Q: What does ML-r²SCAN+rVV10 give for NiPdF4 [P21/c] (remark: without LO-TO splitting)?
A: The highest Γ-point phonon frequency is 531 1/cm.

Q: What does ML-DFT (r2SCAN) give for Bi4Sn6Se9S3 [P3_1, trigonal] (remark: without LO-TO splitting)?
A: The highest Γ-point phonon frequency is 232 1/cm.

Task: estimate the ML-DFT (r2SCAN) result for MgZnGe2P4 [I-4] (remark: without LO-TO splitting).
Answer: highest Γ-point phonon frequency 402 1/cm

Task: estimate the ML-DFT (r2SCAN) result for Pd3Ni3AlNb9 [Pm-3n, cubic] (remark: without LO-TO splitting).
Answer: highest Γ-point phonon frequency 319 1/cm

Q: What does ML-r²SCAN+rVV10 give for GaSiTe [P1] (remark: without LO-TO splitting)?
A: The highest Γ-point phonon frequency is 475 1/cm.

Task: estimate the ML-DFT (r2SCAN) result for BaLa2TeO8 [P-1, triclinic] (remark: without LO-TO splitting).
Answer: highest Γ-point phonon frequency 862 1/cm

Task: estimate the ML-r²SCAN+rVV10 result for GaYSe3 [P2_1/m, monoclinic] (remark: without LO-TO splitting).
Answer: highest Γ-point phonon frequency 291 1/cm

Task: estimate the ML-r²SCAN+rVV10 result for In5Sc3Y2Ba10Se25 [Ccc2, orthorhombic] (remark: without LO-TO splitting).
Answer: highest Γ-point phonon frequency 290 1/cm

Task: estimate the ML-r²SCAN+rVV10 result for Rb2LaYSe4 [P2/m] (remark: without LO-TO splitting).
Answer: highest Γ-point phonon frequency 193 1/cm

Task: estimate the ML-DFT (r2SCAN) result for GaFe6Te2 [Cmcm, orthorhombic] (remark: without LO-TO splitting).
Answer: highest Γ-point phonon frequency 305 1/cm

Task: estimate the ML-DFT (r2SCAN) result for Sc2Cd4CoSi2Rh [I4/mmm, tetragonal] (remark: without LO-TO splitting).
Answer: highest Γ-point phonon frequency 379 1/cm

Task: estimate the ML-DFT (r2SCAN) result for MnZn3S4 [I-42m, tetragonal] (remark: without LO-TO splitting).
Answer: highest Γ-point phonon frequency 324 1/cm

Task: estimate the ML-r²SCAN+rVV10 result for Ag2Na8Ba3AsCl13 [Pmm2, orthorhombic] (remark: without LO-TO splitting).
Answer: highest Γ-point phonon frequency 252 1/cm

Q: What does ML-DFT (r2SCAN) give for RhBiCs2O4 [P2/m, monoclinic] (remark: without LO-TO splitting)?
A: The highest Γ-point phonon frequency is 536 1/cm.

Q: What does ML-r²SCAN+rVV10 give for HgCo3InMnSbSe5 [R3m, rhombohedral] (remark: without LO-TO splitting)?
A: The highest Γ-point phonon frequency is 270 1/cm.

Q: What does ML-hybrid DFT (HSE06) give for ScAgO2 [R-3m, rhombohedral] (remark: without LO-TO splitting)?
A: The highest Γ-point phonon frequency is 652 1/cm.

Q: What does ML-DFT (r2SCAN) give for zinc pyrosulfate (ZnS2O7) [P-1, triclinic] (remark: without LO-TO splitting)?
A: The highest Γ-point phonon frequency is 1348 1/cm.

Task: estimate the ML-r²SCAN+rVV10 result for PdBe2Tl2Cl8 [C2/m, monoclinic] (remark: without LO-TO splitting).
Answer: highest Γ-point phonon frequency 679 1/cm

Q: What does ML-DFT (r2SCAN) give for benitoite (TiBaSi3O9) (remark: without LO-TO splitting)?
A: The highest Γ-point phonon frequency is 1130 1/cm.

Task: estimate the ML-r²SCAN+rVV10 result for Mg2Ba2P3 [C2/m, monoclinic] (remark: without LO-TO splitting).
Answer: highest Γ-point phonon frequency 389 1/cm

Task: estimate the ML-r²SCAN+rVV10 result for Al2SiS [I-42d, tetragonal] (remark: without LO-TO splitting).
Answer: highest Γ-point phonon frequency 475 1/cm

Q: What does ML-r²SCAN+rVV10 give for FePb12Ge3S20 [P6_3/mmc, hexagonal] (remark: without LO-TO splitting)?
A: The highest Γ-point phonon frequency is 396 1/cm.

Q: What does ML-DFT (r2SCAN) give for Ac2Ge2O7 [P-1, triclinic] (remark: without LO-TO splitting)?
A: The highest Γ-point phonon frequency is 843 1/cm.

Q: What does ML-DFT (r2SCAN) give for Ag3CaSe8O24 [Cmcm, orthorhombic] (remark: without LO-TO splitting)?
A: The highest Γ-point phonon frequency is 957 1/cm.